Estimates from a network trained on simulations for real and hypothetical materials (not calculations)

Ni3CoF8 (C222, orthorhombic) was studied in ML-r2SCAN+U, where its formation energy equals -2.22 eV per atom.
Within ML-r2SCAN meta-GGA, Ti4Ir3Pd2 (C2/m, monoclinic) is found to have a formation energy of -0.76 eV per atom.
BaBiAs (C2/m, monoclinic) was studied in ML-r2SCAN+rVV10, where its formation energy equals -0.88 eV per atom.
Al2PI2Br (I-42d) was studied in ML-r2SCAN meta-GGA, where its formation energy equals -0.83 eV per atom.
Within ML-PBE0, KLiS2O7 (P-1, triclinic) is found to have a formation energy of -1.75 eV per atom.
Sc4SnTe3 (Cmmm, orthorhombic) was studied in ML-r2SCAN+rVV10, where its formation energy equals -1.19 eV per atom.
Bi2GdSnVO9 (P3m1, trigonal) was studied in ML-r2SCAN+rVV10, where its formation energy equals -2.21 eV per atom.
YF4 (C2/m, monoclinic) was studied in ML-r2SCAN+rVV10, where its formation energy equals -3.51 eV per atom.